# Estimates from a network trained on simulations for real and hypothetical materials

| crystal | space group | method | ρ0 × λ [×10⁻¹⁶ Ω m²] |
|---|---|---|---|
| CaY4Cu5 | P4/mmm, No. 123 | ML-r2SCAN | 13.5 |
| CaLaPt8B2 | P6/mmm, No. 191 | ML-r2SCAN | 19.8 |
| Ti6AlSi5 | Immm, No. 71 | ML-r2SCAN | 17.4 |
| LiV2Al2C | P63/mmc, No. 194 | ML-r2SCAN | 18.8 |